Machine-learning estimates, not calculations

crystal & functional & remark & W_sep [J/m^2] \\
\hline
P63/mmc Tc (0001) on Cmc21 HfGeTe4 (010) & surrogate r2SCAN+rVV10 & this method failed a lab check: work of separation & 1.8 \\
P3121 GeO2 (10-10) on R-3m SnSb2Te4 (0001) & surrogate r2SCAN+rVV10 & - & 0.6 \\
Immm Rb2PtS2 (011) on I4/mmm La2O2Te (103) & surrogate r2SCAN+rVV10 & - & 0.4 \\
Pm-3m YPd3 (110) on P63/mmc Be (0001) & surrogate r2SCAN+rVV10 & - & 3.7 \\
Cmcm Y3Ge4 (001) on P-6m2 TaN (11-20) & surrogate r2SCAN+rVV10 & - & 2.8 \\
P63/mcm Y5Ge3 (10-10) on Fm-3m Cu (110) & surrogate r2SCAN+rVV10 & - & 3 \\
Cmcm ZrSi2 (021) on Fm-3m NaCl (110) & surrogate r2SCAN+rVV10 & this method failed a lab check: work of separation & 0.4 \\
Pnma Pd3B (001) on Cmce BaSiN2 (010) & surrogate r2SCAN+rVV10 & this method failed a lab check: work of separation & 1.1 \\
P63/mmc NiSb (10-11) on P4/mmm BaNb7O9 (001) & surrogate r2SCAN+rVV10 & - & 1.4 \\
W2C (101)/Ni (111) interface & surrogate r2SCAN+rVV10 & this method has passed no lab check, and failed one on pairs that react & 4.3 \\
R-3m RbTmO2(0001) on Fd-3m Si(111) & surrogate r2SCAN+rVV10 & - & 0.5 \\
Fm-3m ScSe (100) on P63/mmc Ti (0001) & surrogate r2SCAN+rVV10 & - & 2.3 \\